Values estimated by a neural network for real and hypothetical materials

We ran ML-DFT-r2SCAN on YNi₃ in contact with CdZnTe₂(110) and found that its interfacial energy per unit area (γ_int) is 0.0 J/m^2.

When ZnCu₃O₄ (1 1 0) [Pm3̄n] (from the bulk band edges) is calculated with ML-DFT-r2SCAN, the IP is 5.6 eV.

When Ag₂SrSiO₄ [I4̄] is calculated with ML-DFT-HSE06, the predicted bandgap is 2.2 eV.

We ran ML-DFT-r2SCAN on Li₂ZnSiC₂ [I4̄2d] and found that its r2SCAN high-frequency relative permittivity is 7.7.

When a missing Te atom in Os₃P₃Te₂Se [P2₁/c] is calculated with ML-r²SCAN+rVV10 with HSE06 band edges (remark: further charges may be stable), the (-/0) level relative to the valence band maximum is 0.6 eV.

When Na₃VSeTe₃ [R3m] is calculated with ML-DFT-r2SCAN, the electronic part of the relative permittivity (ε_el) is 5.6.

We ran ML-r²SCAN+rVV10 with HSE06 band edges on the Tb(0001) (P6₃/mmc)/GeO₂(110) (P4₂/mnm) contact, fit 2 (remark: this method failed a lab check; 4f levels left out) and found that its E_c − E_F at the interface is -0.1 eV.

We ran ML-DFT-r2SCAN on the Pd host with Ba solute at T = 500 K and found that its free energy change per solute atom on segregation from the bulk to grain boundaries is -1.5 eV.

When Sr₃InN₃ (101̄0) [P6₃/m] is calculated with ML-r²SCAN+rVV10, the IP is 3.3 eV.

We ran ML-r²SCAN with hybrid band edges on the ML MoS₂–a-Al₀.₈Zn₀.₂O₁.₄ interface (remark: a learned potential made the glass; this method failed a lab check) and found that its electron barrier height is 1.9 eV.

When NaSr₂In(CN₂)₄ [C2/c] is calculated with ML-r²SCANh, the static dielectric constant is 10.

When SnTh₂O₆ [Pbcn] is calculated with ML-DFT-r2SCAN, the shear modulus is 70 GPa.

When a neutral missing O atom in C₆Cl₈CoO₄ [C2/c] (oxygen-rich environment) is calculated with ML-r²SCAN+rVV10, the energy of formation is 3.2 eV.

When Ba₃Ni₇H₂₀ [Pm3̄n] is calculated with ML-DFT-r2SCAN, the enthalpy of formation is -0.3 eV atom⁻¹.

We ran ML-r²SCAN+rVV10 with HSE06 band edges on Zn(0001)/ZnWO₄(010) (wolframite structure) and found that its E_c − E_F at the interface is 0.5 eV.

When AgPd₅Se₄ [P3̄m1] is calculated with ML-DFT-PBEsol, the K_0 is 111 GPa.

When Tl₃BiCl₆ (1 1 0) [P4₂/m] (from the bulk band edges) is calculated with ML-r²SCAN+rVV10, the IP is 6.3 eV.

When Ir2Ga2Ge [P-3m1] is calculated with ML-DFT-r2SCAN, the predicted bandgap is 0.0 eV.

When VSi₂O₆ [P6₃/m] is calculated with ML-r²SCAN+U+rVV10, the K_0 is 67 GPa.

When Zr₃Sc on top of a-HfO₂, interfacial oxygen 2 nm⁻² is calculated with ML-DFT-r2SCAN (remark: a learned potential made the glass; this method failed a lab check), the effective work function is 3.5 eV.

We ran ML-DFT-r2SCAN on Sc₂RuAu [Fm3̄m] and found that its K_0 is 139 GPa.

We ran ML-DFT-r2SCAN on Ca₆Si₁₆P₇O₂₁ (0 1 0) [P1̄] and found that its surface formation energy is 1.0 J/m^2.

We ran an ML model of a dielectric-dependent hybrid+SOC on a NaSbO₃/YAlO₃ heterostructure grown on BaHf₀.₇₅Ti₀.₂₅O₃(001) (remark: this method failed a lab check) and found that its valence band offset (NaSbO₃ relative to YAlO₃) is -0.3 eV.

We ran ML-HSE06+SOC on an In₀.₄₃₇₅Al₀.₁₂₅Ga₀.₄₃₇₅As/In₀.₂₅Al₀.₇₅As₀.₂₅Sb₀.₇₅ heterostructure grown on GaSb(001) (remark: this method failed a lab check) and found that its valence band offset (In₀.₄₃₇₅Al₀.₁₂₅Ga₀.₄₃₇₅As relative to In₀.₂₅Al₀.₇₅As₀.₂₅Sb₀.₇₅) is -0.1 eV.

When MgAg in contact with 4H-SiC(0001̄) is calculated with ML-r²SCAN with HSE06 band edges (remark: this method failed a lab check), the E_c − E_F at the interface is 2.2 eV.

We ran ML-DFT-r2SCAN on TiNGe₂ [P2₁] and found that its predicted bandgap is 0.0 eV.

We ran ML-DFT-r2SCAN on MgY₂TeS₆ [C2/c] (remark: without LO-TO splitting) and found that its highest Γ-point phonon frequency is 356 1/cm.

We ran ML-HSE06+D3 on AgIn₂SbTe₂ [I4̄m2] and found that its predicted bandgap is 0.5 eV.

When crystalline W₃Mg on top of a-Al₂O₃ is calculated with ML-DFT-r2SCAN (remark: a learned potential made the glass; this method failed a lab check), the effective work function is 4.1 eV.

We ran ML-DFT-r2SCAN on SrSnF₆ (0 1 1̄) [P1] (from the bulk band edges) and found that its IP is 10.3 eV.

We ran ML-DFT-r2SCAN on SeTh2PTe2 [Immm] and found that its K_0 is 68 GPa.

When InAs0.5625P0.4375/In0.125Al0.875Sb on InP(001) is calculated with ML-HSE06+SOC (remark: this method failed a lab check), the valence band offset (InAs₀.₅₆₂₅P₀.₄₃₇₅ relative to In₀.₁₂₅Al₀.₈₇₅Sb) is -0.7 eV.